Surrogate-model predictions

| compound | functional | remark | work of separation [J/m²] |
|---|---|---|---|
| film of TaNi₂(001) on Mo₂GaC(0001) | ML-r²SCAN+rVV10 | - | 5.24 |
| film of β-W(100) on Ag(111) | ML-r²SCAN+rVV10 | - | 3.26 |
| film of ZrNi₃(0001) on Mg(101̄0) | ML-r²SCAN+rVV10 | - | 2.67 |
| film of GdSb(100) on KAlF₄(001) | ML-r²SCAN+rVV10 | this method failed a lab check: work of separation | 0.43 |
| film of VTc(111) on TaIr₃(111) | ML-r²SCAN+rVV10 | - | 4.77 |
| Cmc21 Si2N2O(100) on I4122 CdAs2(110) | ML-r²SCAN+rVV10 | - | 1.57 |
| film of Au(111) on Po(100) | ML-r²SCAN+rVV10 | - | 1.13 |
| film of NaNO₃(101̄4) on CdP₂(100) | ML-r²SCAN+rVV10 | - | 0.41 |
| Sr(111) on Ti2N(101) (anti-rutile structure) | ML-r²SCAN+rVV10 | this method has passed no lab check, and failed one on pairs that react | 1.48 |
| film of ZrTe(112̄0) on CuTe(001) | ML-r²SCAN+rVV10 | - | 0.94 |
| film of NbIr(101) on TiO(201̄) | ML-r²SCAN+rVV10 | - | 3.47 |
| film of ZnSnSb₂(110) on ScAuSn(110) | ML-r²SCAN+rVV10 | - | 1.96 |